# Machine-learning estimates for materials that may not exist

When a P63/mmc MnSb(10-11)/R-3c GaBO3(10-14) stack is calculated with ML-r2SCAN+rVV10 with HSE06 band edges (remark: this method failed a lab check), the electron injection barrier is 1.58 eV. When a Fd-3m TiW(100) [bcc (100)]/Pca21 Bi2MoO6(100) stack is calculated with ML-r2SCAN+rVV10 with HSE06 band edges (remark: this method failed a lab check), the electron injection barrier is 0.24 eV.